Estimates, from a fitted model

# ML-estimated bulk modulus [GPa]; ML-estimated formation enthalpy [eV per atom]; ML-estimated shear modulus [GPa]; ML-estimated room-temperature thermal conductivity [W/mK]
Al<sub>8</sub>La<sub>2</sub>O<sub>15</sub> is 135 -3.6 69 3.9
Mg<sub>2</sub>P<sub>2</sub>Sm is 63 -1.2 49 5.1
NaGa0.9Fe0.1Si2O6 [C2/c] is 129 -2.8 70 5.7
PtSi<sub>3</sub> [P6<sub>3</sub>mc, No. 186] is 132 -0.11 45 18
Al<sub>12</sub>C<sub>11</sub>Ge<sub>2</sub> is 170 -0.19 110 12
F<sub>6</sub>FeIn is 19.0 -2.7 28 4.1
Ge3S3ClF23 is 8.3 -2.0 5.0 1.0
As<sub>12</sub>Fe<sub>4</sub>K is 106 -0.25 68 3.3
CdF<sub>8</sub>Ga<sub>2</sub> [Pc, No. 7] is 49.3 -2.8 29 2.8
CdFeO<sub>3</sub> is 168 -1.4 56 4.4
Er<sub>3</sub>La<sub>2</sub>Ni<sub>5</sub>Sn<sub>7</sub> is 91 -0.67 41 10
Ba3Al5H21 is 30.5 -0.30 23 3.6
CaF<sub>3</sub>Li is 75 -3.8 44 3.8
Lu<sub>0.6</sub>Y<sub>0.4</sub>VO<sub>4</sub> is 139 -3.2 54 7.0
CoOZr is 191 -1.8 100 11
Nb<sub>0.95</sub>Ta<sub>0.05</sub>C<sub>0.964</sub> is 303 -0.73 200 54
CoBiTeO is 65 -0.63 26 5.6
Ge<sub>2</sub>La is 71 -0.71 26 14
O<sub>7</sub>P<sub>2</sub>Tl<sub>4</sub> is 25.0 -1.8 12 1.4
H<sub>2</sub>W is 192 0.11 80 35
FeGeO<sub>6</sub>Sb is 196 -1.7 100 10
SrAu<sub>4.5</sub>N<sub>1.5</sub> is 82 -0.06 24 5.3
Ca<sub>2</sub>HLiN<sub>3</sub> is 55 -0.77 32 4.9
AgAsFZn is 70 -0.9 22 6.3